Rh3Si4 in Pnma
functional: ML-r²SCAN
θ_D: 524 K

CaSb7Mo8O31 in P3m1
functional: ML-r²SCAN
θ_D: 406 K

YbSi2 in P6/mmm
functional: ML-r²SCAN
θ_D: 306 K

TaGaZn2O6 in Fm-3m
functional: ML-r²SCAN
θ_D: 540 K

Co6CrSi5 in Cmmm
functional: ML-r²SCAN
θ_D: 596 K

Ga2InPd in Cmcm
functional: ML-r²SCAN
θ_D: 252 K

NbSnO3F in P21/c
functional: ML-r²SCAN+rVV10
θ_D: 336 K

BaPd2As in Pmmn
functional: ML-r²SCAN
θ_D: 185 K